# Estimates from a network trained on simulations for possibly hypothetical materials (not simulated directly)

ML-r²SCAN with HSE06 band edges predicts that N on P's site in MgSnP2 (space group I-42d) (in the growth that favours it most) (remark: further charges may be stable) has an E_form (E_F at midgap) of 1.85 eV.
ML-r²SCAN with HSE06 band edges gives a Mg-for-La substitution (Mg_La) in InLaCaO4 (space group Pca21, no. 29) (at the allowed chemical potentials that minimize its formation energy) (remark: further charges may be stable) an E_form (E_F at midgap) of 1.07 eV.